Calculated results with some random noise added

Crystal  Case  Theory  Remark  Result
monoclinic HfO2  complex of Ti substituting for Hf and a single N atom replacing O at nearest-neighbour separation  approximate HSE06  -  ε(-1/-2) referenced to the valence band edge 4.66 eV
4H-SiC  C_Si-S_C complex  approximate HSE06  C_Si–S_C(+2) can rearrange into a lower defect; C_Si–S_C can rearrange into a lower defect  ε(+2/+1) referenced to the valence band edge 1.91 eV